Task: estimate the ML-DFT (r2SCAN) result for amorphous Hf71Nb20Bi9 oxide (remark: a learned potential made the glass).
Answer: εs 20.8

Task: estimate the ML-DFT (r2SCAN) result for glassy Zr–Al–O (26.1 at.% Zr, 8.7 at.% Al and 65.2 at.% O) (remark: a learned potential made the glass).
Answer: εs 20.3

Task: estimate the ML-DFT (r2SCAN) result for glassy ZnGeSbTe (atomic ratio Zn:Ge:Sb:Te = 15:32:37:16) (remark: a learned potential made the glass).
Answer: εs 29.3

Q: What does ML-DFT (r2SCAN) give for glassy Hf–Ti–Sr–O (20.3 at.% Hf, 11.9 at.% Ti, 1.7 at.% Sr and 66.1 at.% O) (remark: a learned potential made the glass)?
A: The εs is 21.4.

Task: estimate the ML-DFT (r2SCAN) result for glassy In–Sn–Zr–O (22.6 at.% In, 10 at.% Sn, 4.5 at.% Zr and 62.9 at.% O) (remark: a learned potential made the glass).
Answer: εs 16.7

Task: estimate the ML-DFT (r2SCAN) result for glassy SrGeAsSb (atomic ratio Sr:Ge:As:Sb = 28:29:36:7) (remark: a learned potential made the glass).
Answer: εs 19.1

Task: estimate the ML-DFT (r2SCAN) result for amorphous Hf59La24W10Si7 oxide (remark: a learned potential made the glass).
Answer: εs 18.4

Task: estimate the ML-DFT (r2SCAN) result for glassy Ta–Y–Nb–O–N (13.6 at.% Ta, 12.5 at.% Y, 8.7 at.% Nb, 46.3 at.% O and 18.9 at.% N) (remark: a learned potential made the glass).
Answer: εs 23.5

Task: estimate the ML-DFT (r2SCAN) result for glassy Sr–Ti–P–O (21.6 at.% Sr, 14.8 at.% Ti, 3.6 at.% P and 60.1 at.% O) (remark: a learned potential made the glass).
Answer: εs 13.9

Q: What does ML-DFT (r2SCAN) give for glassy Li–Sc–Bi–O (35.1 at.% Li, 12.4 at.% Sc, 6.5 at.% Bi and 45.9 at.% O) (remark: a learned potential made the glass)?
A: The εs is 14.8.

Q: What does ML-DFT (r2SCAN) give for glassy B–Al–Hf–O–N (36.6 at.% B, 4.3 at.% Al, 1.7 at.% Hf, 43.1 at.% O and 14.4 at.% N) (remark: a learned potential made the glass)?
A: The εs is 4.76.

Q: What does ML-DFT (r2SCAN) give for amorphous Si93Hf7 oxynitride with 8% N (remark: a learned potential made the glass)?
A: The εs is 4.63.